Estimates for ideal, clean interfaces

At the ML-r²SCAN+rVV10 level, Pnma PtSi(011) on R32 Ni3S2(10-11) shows a work of separation per unit area of 1.59 J m-2.

At the ML-r²SCAN+rVV10 level, cubic FeNi₃(111) on top of tetragonal WSi₂(101) shows a work of separation per unit area of 4.39 J m-2.

At the ML-r²SCAN+rVV10 level, Fm-3m Ni(111) on F-43m ZnTe(111)B (remark: this method failed a lab check: work of separation) shows a work of separation per unit area of 1.8 J m-2.

According to ML-r²SCAN+rVV10, P4/mmm MnPt(001) on Pm-3m Ba3SnO(100) has a work of separation per unit area of 1.88 J m-2.

At the ML-r²SCAN+rVV10 level, β-Mo₂N(001) on top of kagome CoSn(10-10) shows a work of separation per unit area of 2.91 J m-2.

At the ML-r²SCAN+rVV10 level, antifluorite Mg₂Si(111) on top of monoclinic Ga₂Se₃(010) shows a work of separation per unit area of 0.86 J m-2.

At the ML-r²SCAN+rVV10 level, orthorhombic Sr₂SnS₄(100) on top of zinc-blende AlSb(110) shows a work of separation per unit area of 0.89 J m-2.

According to ML-r²SCAN+rVV10, trigonal PtSe₂(0001) on top of cubic Si(111) (remark: this method failed a lab check: work of separation) has a work of separation per unit area of 1.65 J m-2.

At the ML-r²SCAN+rVV10 level, bcc Mo(100) on top of tetragonal Fe₂B(211) shows a work of separation per unit area of 4.75 J m-2.

At the ML-r²SCAN+rVV10 level, P4/nmm PbClF(001) on R3m BaTiO3(11-20) shows a work of separation per unit area of 0.47 J m-2.

At the ML-r²SCAN+rVV10 level, P4/mmm TiAl(110) on P-3m1 Ta2C(0001) shows a work of separation per unit area of 4.36 J m-2.

At the ML-r²SCAN+rVV10 level, a film of Al(111) on V-terminated V₃Si(111) (remark: this method has passed no lab check, and failed one on pairs that react) shows an interface separation energy of 3.42 J m-2.

At the ML-r²SCAN+rVV10 level, Pm-3m CuAu3(100) on C2/m As2Te3(100) (remark: this method failed a lab check: work of separation) shows a work of separation per unit area of 1.08 J m-2.

At the ML-r²SCAN+rVV10 level, Pm-3m SrHg(100) on C2/m CuAl(10-1) shows a work of separation per unit area of 2.06 J m-2.

According to ML-r²SCAN+rVV10, cubic Ir(110) on top of cubic LuPd(110) has a work of separation per unit area of 4.7 J m-2.

According to ML-r²SCAN+rVV10, tetragonal Hf₂Ge(101) on top of orthorhombic RuAs₂(010) (remark: this method failed a lab check: work of separation) has a work of separation per unit area of 2.73 J m-2.

At the ML-r²SCAN+rVV10 level, tetragonal Ba₂SnO₄(001) on top of spinel Co₃O₄(100) shows a work of separation per unit area of 1.75 J m-2.

According to ML-r²SCAN+rVV10, P42/mnm TiO2(110) on I-42m Ag2ZnSnS4(103) has a work of separation per unit area of 0.4 J m-2.

At the ML-r²SCAN+rVV10 level, tetragonal CuAl₂(110) on top of tetragonal AgInS₂(110) (remark: this method failed a lab check: work of separation) shows a work of separation per unit area of 1.29 J m-2.

According to ML-r²SCAN+rVV10, cubic TaN(100) on top of tetragonal TlSe(211) (remark: this method failed a lab check: work of separation) has a work of separation per unit area of 1.48 J m-2.

According to ML-r²SCAN+rVV10, trigonal Mg₃Nb₆O₁₁(01-12) on top of rock-salt LiI(100) has a work of separation per unit area of 0.8 J m-2.

At the ML-r²SCAN+rVV10 level, hexagonal Ru₇B₃(0001) on top of cubic TiRu(111) shows a work of separation per unit area of 5.06 J m-2.

According to ML-r²SCAN+rVV10, tetragonal Nb₅Ge₃(101) on top of orthorhombic Ag₂O₃(010) (remark: this method failed a lab check: work of separation) has a work of separation per unit area of 8.35 J m-2.

At the ML-r²SCAN+rVV10 level, hexagonal TaSi₂(10-10) on top of trigonal Pr₂O₂S(01-11) (remark: this method failed a lab check: work of separation) shows a work of separation per unit area of 1.54 J m-2.

At the ML-r²SCAN+rVV10 level, rock-salt TbTe(100) on top of loellingite FeAs₂(101) (remark: this method failed a lab check: work of separation) shows a work of separation per unit area of 1.63 J m-2.

At the ML-r²SCAN+rVV10 level, cubic CoGa(110) on top of tetragonal BaTe₂(112) (remark: this method failed a lab check: work of separation) shows a work of separation per unit area of 1.13 J m-2.

At the ML-r²SCAN+rVV10 level, Pm-3n Nb3Sn(111) on P-3m1 SrMg2As2(0001) (remark: this method failed a lab check: work of separation) shows a work of separation per unit area of 2.18 J m-2.

According to ML-r²SCAN+rVV10, rhombohedral RbDyO₂(10-14) on top of cubic InAs(110) has a work of separation per unit area of 0.52 J m-2.

At the ML-r²SCAN+rVV10 level, cubic BaSnO₃(100) on top of tetragonal AgIn₅Se₈(001) shows a work of separation per unit area of 0.71 J m-2.

According to ML-r²SCAN+rVV10, 1T-PtTe₂(0001) on top of cubic NiMnSb(111) has a work of separation per unit area of 1.93 J m-2.

According to ML-r²SCAN+rVV10, I41md NbP(103) on C2/c VS4(11-1) (remark: this method failed a lab check: work of separation) has a work of separation per unit area of 0.69 J m-2.

According to ML-r²SCAN+rVV10, orthorhombic Sr₂PdO₃(001) on top of orthorhombic YF₃(101) has a work of separation per unit area of 0.8 J m-2.